These calculated values have been blurred a little, so none is exact.

Our approximate HSE06 estimate of the (2-/4-) level relative to the valence band maximum for a Si–vacancy defect pair (Si_Hf–V_Hf) in tetragonal HfSiO4 (I41/amd) (remark: Si_Hf–v_Hf(-4) may not be converged) is 2.1 eV.
Next is a Sr–Y defect pair (Sr_Hf–Y_Hf) in monoclinic HfO2 (P21/c) (remark: the host may rearrange around Sr_Hf–Y_Hf(-1)), where approximate r2SCAN puts the (-/3-) level relative to the valence band maximum at about 0.95 eV.
The (0/-) level relative to the valence band maximum that approximate HSE06 assigns to a Cd–P defect pair (Cd_In–P_In) in zinc-blende InP (F-43m) is about 0.96 eV.
Result for an Al–W defect pair (Al_Zr–W_Hf) in monoclinic ordered Hf0.5Zr0.5O2 (Pc, alloy with ordered site occupancy), approximate PBE0 level, (+/0) level relative to the valence band maximum: about 4.1 eV.
For reference, the approximate HSE06 (+/0) level relative to the valence band maximum for C on Si's site next to C on Si's site in 3C-SiC (F-43m) is about 0.5 eV.
For a F–Mg defect pair (F_O–Mg_Hf) in monoclinic ordered Hf0.5Zr0.5O2 (Pc, alloy with ordered site occupancy) (remark: the host may rearrange around F_O–Mg_Hf(+1)), the (+/-) level relative to the valence band maximum at the approximate r2SCAN level of theory is 1.13 eV.
Note that the approximate r2SCAN (0/-) level relative to the valence band maximum for a Ge–Hf defect pair (Ge_Al–Hf_Al) in alpha-Al2O3 is 5.41 eV.
For reference, the approximate HSE06 (-/3-) level relative to the valence band maximum for a Ca–Ga defect pair (Ca_Zr–Ga_Zr) in monoclinic ZrO2 (P21/c) (remark: the host may rearrange around Ca_Zr–Ga_Zr(-1)) is 1.92 eV.
Note that the approximate PBE0 (3+/+) level relative to the valence band maximum for Hf on Ga's site next to a vacancy of O in β-Ga2O3 (C2/m) (remark: Hf_Ga–v_O(+3) has rearranged away from the named sites) is 3.16 eV.
Turning to a C–Y defect pair (C_O–Y_Hf) in orthorhombic HfO2 (Pca21), the approximate PBE0 (-/2-) level relative to the valence band maximum amounts to about 3.68 eV.
The approximate r2SCAN number for the (0/-) level relative to the valence band maximum of Mg on Si's site next to Si on C's site in 4H-SiC (P63mc) is about 0.90 eV.
The value we adopt for the approximate r2SCAN (-/2-) level relative to the valence band maximum of a Mg–vacancy defect pair (Mg_Si–V_N) in beta-Si3N4 is 3.7 eV.
In this work, the (0/-) level relative to the valence band maximum for a B–O defect pair (B_Si–O_i) in beta-Si3N4 (remark: B_Si–O_i(0) can rearrange into a lower defect; B_Si–O_i can rearrange into a lower defect) at the approximate r2SCAN level is about 0.93 eV.
Approximate HSE06 puts the (2+/+) level relative to the valence band maximum for Mg on Hf's site next to N on O's site in monoclinic HfO2 (P21/c) at 2.31 eV.
